Estimated by a model fitted to DFT

Within ML-r2SCAN+rVV10, P21/c Ba2TiO4(001) on P63mc PbI2(0001) [4H polytype] is found to have a work of interfacial separation of 0.3 J/m2.
a L12 NbIr$_{3}$(111)/tetragonal TiAl(110) stack was studied in ML-r2SCAN+rVV10, where its work of interfacial separation equals 4.7 J/m2.
Within ML-r2SCAN+rVV10, a C15 LuIr$_{2}$(111)/orthorhombic MoO$_{3}$(100) stack (remark: this method failed a lab check: work of separation) is found to have a work of interfacial separation of 3.4 J/m2.
Pm-3n V3Ge(111) on P-3m1 NiTe2(0001) was studied in ML-r2SCAN+rVV10, where its work of interfacial separation equals 3 J/m2.
Within ML-r2SCAN+rVV10, a cubic Ca(111)/hexagonal AlB$_{2}$(10$\bar{1}$2) stack is found to have a work of interfacial separation of 2.5 J/m2.
Within ML-r2SCAN+rVV10, a PbFCl-type CaHBr(001)/SiO$_{2}$(001) [P4$_{3}$2$_{1}$2] stack is found to have a work of interfacial separation of 0.6 J/m2.
Within ML-r2SCAN+rVV10, a fcc Co(111)/orthorhombic Zr$_{3}$AlN(010) stack is found to have a work of interfacial separation of 4.2 J/m2.
a cubic MgAu(111)/orthorhombic Ag$_{3}$PSe$_{4}$(010) stack was studied in ML-r2SCAN+rVV10 (remark: this method failed a lab check: work of separation), where its work of interfacial separation equals 1.2 J/m2.
a tetragonal Nb$_{4}$N$_{5}$(001)/monoclinic Ni$_{5}$Ge$_{3}$(110) stack was studied in ML-r2SCAN+rVV10, where its work of interfacial separation equals 2.2 J/m2.
a β-Mo$_{2}$N(001)/tetragonal NaMgAs(001) stack was studied in ML-r2SCAN+rVV10 (remark: this method failed a lab check: work of separation), where its work of interfacial separation equals 0.9 J/m2.
a cubic TiN(100)/cubic ZrN(100) stack was studied in ML-r2SCAN+rVV10, where its work of interfacial separation equals 1.3 J/m2.
an anti-ThCr2Si2-type Gd$_{2}$BiO$_{2}$(103)/413 MAX phase AlTi$_{4}$N$_{3}$(0001) stack was studied in ML-r2SCAN+rVV10, where its work of interfacial separation equals 3.1 J/m2.
Within ML-r2SCAN+rVV10, a fluorite-type NiSi$_{2}$(111)/tetragonal CuInSe$_{2}$(101) stack (remark: this method failed a lab check: work of separation) is found to have a work of interfacial separation of 1.1 J/m2.
Within ML-r2SCAN+rVV10, a CsCl-type TbZn(110)/TaN(11$\bar{2}$0) [P$\bar{6}$m2] stack is found to have a work of interfacial separation of 3.4 J/m2.
P6/mmm YB2(10-10) on P63/mmc NiSb(10-11) was studied in ML-r2SCAN+rVV10, where its work of interfacial separation equals 3.6 J/m2.
Within ML-r2SCAN+rVV10, a face-centered cubic Ag(110)/cubic Laves phase ScNi$_{2}$(111) stack is found to have a work of interfacial separation of 2.8 J/m2.
Within ML-r2SCAN+rVV10, F-43m GaSb(100) on R-3m NaTmS2(10-14) is found to have a work of interfacial separation of 0.6 J/m2.
an orthorhombic RuAs$_{2}$(010)/α-B$_{6}$O(0001) stack was studied in ML-r2SCAN+rVV10, where its work of interfacial separation equals 2.7 J/m2.
Within ML-r2SCAN+rVV10, a hexagonal Sr(0001)/trigonal Sm$_{2}$O$_{2}$S(0001) stack (remark: this method failed a lab check: work of separation) is found to have a work of interfacial separation of 1.2 J/m2.
an α-V$_{3}$S(110)/tetragonal Hf$_{2}$Si(001) stack was studied in ML-r2SCAN+rVV10, where its work of interfacial separation equals 3.5 J/m2.
Within ML-r2SCAN+rVV10, a cubic LaMg(100)/PbFCl-type BaHBr(001) stack (remark: this method failed a lab check: work of separation) is found to have a work of interfacial separation of 0.4 J/m2.
F-43m GaN(110) on I4/mmm SnF4(001) was studied in ML-r2SCAN+rVV10, where its work of interfacial separation equals 0.4 J/m2.
Within ML-r2SCAN+rVV10, Ir(111) on TiO2(001) (anatase structure) (remark: this method failed a lab check: a work of adhesion's change between two substrates) is found to have a work of separation (WoS) of 1.3 J/m2.
Within ML-r2SCAN+rVV10, an orthorhombic CoGe$_{2}$(110)/cubic ZrIr$_{3}$(110) stack is found to have a work of interfacial separation of 4.5 J/m2.
a tetragonal Ta$_{2}$B(001)/hexagonal PrBr$_{3}$(10$\bar{1}$1) stack was studied in ML-r2SCAN+rVV10 (remark: this method failed a lab check: work of separation), where its work of interfacial separation equals 1.1 J/m2.
Within ML-r2SCAN+rVV10, a tetragonal MoSi$_{2}$(110)/cubic NbC(100) stack is found to have a work of interfacial separation of 2.3 J/m2.
a cubic Fe(100)/cubic BaNbO$_{3}$(100) stack was studied in ML-r2SCAN+rVV10, where its work of interfacial separation equals 3.8 J/m2.
Within ML-r2SCAN+rVV10, an orthorhombic Cs$_{2}$Se$_{3}$(010)/cubic CsCl(100) stack is found to have a work of interfacial separation of 0.4 J/m2.
Pm-3m ZrIr3(100) on P6/mmm YSi2(10-10) was studied in ML-r2SCAN+rVV10, where its work of interfacial separation equals 6.6 J/m2.
a mullite-type Bi$_{2}$Al$_{4}$O$_{9}$(010)/monoclinic ZrSe$_{3}$(001) stack was studied in ML-r2SCAN+rVV10, where its work of interfacial separation equals 0.2 J/m2.
Within ML-r2SCAN+rVV10, a hexagonal SrAg$_{5}$(0001)/B1 KI(110) stack (remark: this method failed a lab check: work of separation) is found to have a work of interfacial separation of 0.4 J/m2.
an α-W(110)/orthorhombic Ag$_{3}$PS$_{4}$(100) stack was studied in ML-r2SCAN+rVV10 (remark: this method failed a lab check: work of separation), where its work of interfacial separation equals 2.6 J/m2.